## diamond(001) with a FeGe overlayer
ML-r2SCAN with HSE06 band edges results
remark: this method failed a lab check
electron barrier: 4.32 eV

## Co2GeS4 in Pmn21
ML-r2SCAN results
static dielectric constant: 11.6